Estimates, from a fitted model

Columns: ML-estimated bandgap [eV]; ML-estimated rigidity modulus [GPa]; ML-estimated bulk modulus [GPa]; ML-estimated fusion temperature [K]; ML-estimated enthalpy of formation [eV per atom]
S4Sc2Te | 1.62 25.6 46 1346 -1.52
terbium thallium selenide (TbTl9Se6) | 0.74 12.4 28 925 -0.60
Ag0.5MnBa0.175Pb1.575S4 | 0.94 19.9 45 1042 -0.63
CuNb2PS10 | 1.49 15.2 28 949 -0.64
cesium terbium selenide (CsTbSe2) | 2.93 22.9 39 1716 -1.99
Na0.66Ag1.34MoO4 | 3.32 16.4 61 976 -1.52
Hg3In6IrNa2O15 | 2.19 44.2 140 1465 -1.48
CsTaRe0.08W0.92O6 | 3.30 52 100 1641 -2.60
Li4.5K0.5SbO5 | 4.88 54 80 1442 -2.11
ClCs3La6O10 | 4.77 28.5 63 1905 -3.23
Eu2CuGe2S6Se | 1.96 23.2 48 1230 -1.19
hexagonal AlBaF2NO3 (P-62c, no. 190) | 4.31 25.0 52 1037 -2.56
Ca2SmNbO6 | 3.93 73 140 2455 -3.39
rhombohedral iron copper oxide (Fe1.9Cu0.1O3) (R-3c, no. 167) | 2.16 75 200 1698 -1.68
tetragonal CuGaSeTe0.97S0.03 (I-42d, no. 122) | 1.45 27.4 59 1157 -0.46
Na0.26Li0.74AsO3 | 5.05 36.0 62 1023 -1.81